Output of a DFT surrogate for known or invented materials (not first-principles results):

When a (211)-oriented NiMoO₃ surface (P-1) is calculated with ML-r2SCAN meta-GGA, the VBM depth below vacuum is 5.0 eV.
We ran ML-r2SCAN meta-GGA on Mn₃Ca/amorphous ZrO₂ (remark: a learned potential made the glass; this method failed a lab check) and found that its effective workfunction Φ_eff is 3.5 eV.
When La2Pt3Sb (P-3m1) is calculated with ML-r2SCAN meta-GGA, the ΔHf is -1.2 eV/atom.
We ran ML-r²SCAN+U on Pb2Mn5O12 (C2/m) and found that its hole effective mass is 4 m0.
When Ti₃C₂Cl₂/single-layer α-In₂Se₃ (octahedral In down) is calculated with ML-r²SCAN+rVV10, the unrelaxed work of separation W_sep is 0.3 J/m².
We ran ML-HSE06 hybrid DFT on PbBaGe₂Se₄ (Pm) and found that its estimated electronic band gap is 1.3 eV.
When trigonal HfTe₂(0001) on cubic Au(111), coincidence cell 2 is calculated with ML-r²SCAN+rVV10 (remark: this method failed a lab check), the interface separation energy is 0.8 J/m².
When Tl2MgGaGe2 (Pmma) is calculated with ML-r2SCAN meta-GGA, the B0 is 38 GPa.
When R-3m RbHoS2(0001) on P-3m1 Ho2O2Se(0001) is calculated with ML-r²SCAN+rVV10 (remark: this method failed a lab check), the interface separation energy is 0.2 J/m².
When a (11-20)-oriented PdSb₂ surface (R32) is calculated with ML-r²SCAN+rVV10, the specific surface energy is 1.0 J/m².
When tetragonal MoSi₂(101) on tetragonal Ca₄Bi₂O(001) is calculated with ML-r²SCAN+rVV10 with HSE06 band edges (remark: this method failed a lab check), the electron Schottky barrier is 0.6 eV.
We ran ML-r²SCAN+rVV10 with HSE06 band edges on Fm-3m BaF2(111) on P-421m BaSe3(101), fit 2 and found that its VBM of the film relative to the substrate is -4.2 eV.
We ran ML-r²SCAN+rVV10 with HSE06 band edges on the Sc(0001)/Ga₂O₃(100) (β-gallia structure) interface and found that its electron Schottky barrier is 0.0 eV.
When Y₄NbFe₂AsO₁₄ (P-1) is calculated with ML-HSE06 hybrid DFT, the optical dielectric constant is 4.6.
We ran ML-r²SCAN+rVV10 on C4H6Ag2F6O7S2 (P-1) and found that its electron effective mass m* is 1.1 m0.
When Pd₅Sb₄ (Pmmn) is calculated with ML-r²SCAN, quasi-harmonic to first order, the direction-averaged linear expansion coefficient αL(300 K) computed with the r2SCAN functional is 14 10⁻⁶/K.
When Na2TlInS4 (P2/m) is calculated with ML-r2SCAN meta-GGA, the electron effective mass m* is 0.4 m0.
When an isolated Au solute atom in Ir (Fm-3m) is calculated with ML-r2SCAN meta-GGA, the solution energy E_sol (elemental solute reference) is 1.4 eV.
When a (111)-oriented MnZn₇ surface (Fm-3m) is calculated with ML-r2SCAN meta-GGA, the work function φ is 4.3 eV.
We ran ML-RPBE on the (11-21) surface of Sr3Ni4Ti2 (P-62m) and found that its ΔE_S (RPBE) is -3.0 eV.
We ran ML-r²SCAN+rVV10 on Li₂In₂Te₃S (C2) and found that its B0 is 30 GPa.
We ran an ML model of the study of adsorption in HSE06+D4 (starting from r²SCAN's structures) on a (10-14)-oriented TaMgN₂ surface (R-3m) and found that its adsorption energy E_ads of OH calculated using HSE06 with the D4 dispersion correction is -1.5 eV.
When Te20H36CaS8 (P-1) is calculated with ML-r²SCAN+rVV10, the electron effective mass m* is 0.8 m0.
We ran ML-r2SCAN meta-GGA on a neutral antimony monovacancy (V_Sb) in Al₄Rh₄SnSb₃ (P-31m) (Sb-rich) and found that its energy of formation is 2.0 eV.
When Ag3SbF6 (C2/m) is calculated with ML-HSE06 hybrid DFT, the estimated electronic band gap is 2.7 eV.
We ran ML-r2SCAN meta-GGA on CaSnO₃ (R-3m) and found that its estimated electronic band gap is 3.2 eV.
We ran ML-r²SCAN+rVV10 on Sr5Bi2OS (P4/mmm) and found that its hole effective mass is 0.32 m0.
When melt-quenched amorphous In–Hf–O (26 at.% In, 11.7 at.% Hf and 62.3 at.% O) is calculated with ML-r²SCAN+rVV10 (remark: a learned potential made the glass), the mass per unit volume is 7.7 g/cm³.
We ran ML-r2SCAN meta-GGA on a (103)-oriented WC surface (I4₁/amd) and found that its work function φ is 4.6 eV.
When MgNi3Si7 (R-3c) is calculated with ML-r2SCAN meta-GGA, the ΔHf is -0.2 eV/atom.
When an orthorhombic ZnGeN₂(010)/cubic BAs(110) heterostructure is calculated with ML-r²SCAN+rVV10 with HSE06 band edges, the VBM of the film relative to the substrate is -2.0 eV.
When Pr₃MoO₆(BO₃) (P-1) (at 300 K) is calculated with ML-r2SCAN meta-GGA, the monoisotopic lattice thermal conductivity is 2.0 W/m·K.